{"compound": "SiAgAlSn2", "space_group": "I-4m2", "method": "ML-DFT (r2SCAN)", "reflectivity for light of wavelength 550 nm [%]": 59.1}